The following values are all machine-learning estimates of the named functional's results, rather than calculations or measurements. Some random noise has been added.

Estimated HSE06 puts the incremental interstitial binding energy for the Ag interstitial trapped by a vacant site bordered by one S in substitutional positions in Ge (remark: all defects neutral) at 3.28 eV.
In the estimated r2SCAN description of one As atom in place of a host Si atom at the interface of Si(111) with an overlayer of YB2 (relaxed from COD 1510853) (remark: an idealized interface), the minimum segregation energy (interface minus semiconductor interior, at the most favourable site) is -0.92 eV.
For Ga occupying one La site and the Al-on-La substitution side by side in La2O3, the estimated HSE06 pair dissociation energy (energy needed to split the neutral pair into isolated neutral defects) is 0.43 eV.
Estimated HSE06 | the nearest-neighbour pair of a single N interstitial and the Fe_i defect in Si (remark: all defects neutral) | defect-defect binding energy | 1.4 eV
